Surrogate-model predictions

1. SiC in P63mc, P migration by the interstitial mechanism, 4H, charge +2: ML-predicted HSE06 migration barrier 1.89 eV
2. tetragonal ZrO2 in P4_2/nmc, No. 137, diffusion of zirconium-site tantalum via zirconium vacancies, charge state -3: ML-predicted HSE06 migration barrier 3.44 eV